Learned estimates of DFT results for possibly hypothetical materials

| compound | space group | functional | result |
|---|---|---|---|
| Sr2YBiSe5 | P21/m | ML-r2SCAN+rVV10 | effective hole mass 0.76 m0 |
| KMg7Ga2P15 | P21/m | ML-DFT-r2SCAN | effective hole mass 1.05 m0 |
| orthorhombic CeCaO3 | Pnma | ML-r2SCAN, averaged at 300 K, over all directions | average hole effective mass 2.24 m0 |
| orthorhombic Tl2KPO4 | Imm2 | ML-r2SCAN+rVV10 | effective hole mass 0.91 m0 |
| monoclinic PtPd7Fr16I6Br42 | P21 | ML-r2SCAN+rVV10 | effective hole mass 5.5 m0 |
| monoclinic TiNaSi2O10 | P2/c | ML-DFT-r2SCAN | effective hole mass 9.8 m0 |
| monoclinic Bi2Al4NbLuO13 | P21 | ML-DFT-r2SCAN | effective hole mass 3.02 m0 |
| orthorhombic SnGa4Te7 | Pmn21 | ML-r2SCAN+rVV10 | effective hole mass 0.98 m0 |
| Tl2ZnGeSe4 | I-42m | ML-r2SCAN+rVV10 | effective hole mass 0.55 m0 |
| monoclinic Cu4Cd3Si2Te5S4 | C2 | ML-r2SCAN+rVV10 | effective hole mass 0.67 m0 |
| Cs2Ba2SrO4 | C2/m | ML-r2SCAN+rVV10 | effective hole mass 2.62 m0 |
| monoclinic Ge6HI2Cl9 | C2/m | ML-r2SCAN+rVV10 | effective hole mass 1.74 m0 |